Surrogate-model predictions

A complex of magnesium at a zirconium site and an oxygen atom at an interstitial site in baddeleyite (ZrO2) was studied in ML-HSE06 (remark: shallow levels aren't counted), where its transition level below conduction band (+1/0) equals 4.21 eV. The O_i defect next to one Y atom in place of a host Ga atom in wurtzite GaN was studied in ML-predicted HSE06 (remark: shallow levels aren't counted), where its CBM-referenced depth of ε(+1/0) equals 2.83 eV. Within ML-estimated HSE06, a complex of substitutional Li on the Hf sublattice and Sn replacing a Hf atom in monoclinic HfO2 (remark: shallow levels aren't counted) is found to have a ε(-3/-5) measured down from the conduction band edge of 0.65 eV. Within ML-HSE06, Cd on the Al site paired with a La_Al substitution in α-Al2O3 (remark: shallow levels aren't counted) is found to have a +1/0 thermodynamic level below the CBM of 7.36 eV. A single Be interstitial as a nearest neighbour of a single Pt atom replacing Si in 4H-SiC (P63mc) was studied in surrogate HSE06 (remark: shallow levels aren't counted), where its charge transition level (+2/+1) below the conduction band minimum equals 2.87 eV. The Nb_Ti-S_O complex in anatase TiO2 (I41/amd) was studied in surrogate HSE06 (remark: shallow levels aren't counted), where its E_C − ε(+5/+3) equals 1.71 eV. Within surrogate HSE06, Be on the La site paired with Ge in place of one La atom in hexagonal La2O3 (P-3m1) (remark: shallow levels aren't counted) is found to have a CBM-referenced depth of ε(+3/+2) of 4.93 eV.